1. amorphous Si0.78W0.19Zr0.03OxNy (N/(N+O) = 0.59): ML-DFT-r2SCAN (remark: a learned potential made the glass) static relative permittivity 9.0